- monoclinic N4 Sc2 W1(111) surface in C2: ML-r²SCAN specific surface energy 1.4 J m⁻²
- amorphous As23S69Se8: an ML model of a learned potential mass density (ρ) 2.7 g cm⁻³
- monoclinic Cs1 O3 Ti1 Tl1 in C2/c: ML-r²SCAN+U hole effective mass mh* 2.0 m_0
- monoclinic Cs1 O6 U1 V1 in P2₁/c: ML-r²SCAN, quasi-harmonic to first order mean linear thermal expansion coefficient at 300 K from r2SCAN 13 ppm/K
- amorphous Si37Ti30P28Zr5 oxide: ML-r²SCAN (remark: a learned potential made the glass) static relative permittivity εr 8
- monoclinic S2 Te1 Zn3 in Cc: ML-r²SCAN direction-averaged phonon thermal conductivity of the isotopically pure crystal at 300 K from the Boltzmann transport equation with r2SCAN 14 W/m-K
- rhombohedral Al1 N1 Nb3(11-23) surface in R-3: ML-r²SCAN electron work function 4.2 eV
- monoclinic Li2 S1 Se3 Si1 Zn1 in Pc: ML-r²SCAN high-frequency dielectric constant ε∞ (r2SCAN) 4.8